Surrogate-model predictions

Pm-3m LaPb3(110) on Fm-3m Pt(111) by surrogate r2SCAN+rVV10 -> work of separation 3 J/m²
Pmmn CuTe(001) on P21212 Pd7Se4(110) by surrogate r2SCAN+rVV10 -> work of separation 1 J/m²
Fe(110) on PdSi(011) (MnP structure) by surrogate r2SCAN+rVV10 (remark: this method has passed no lab check, and failed one on pairs that react) -> work of separation 3.5 J/m²
monoclinic Pt₆Si₅(001)/rhombohedral ScCl₃(0001) interface by surrogate r2SCAN+rVV10 (remark: this method failed a lab check: work of separation) -> work of separation 0.3 J/m²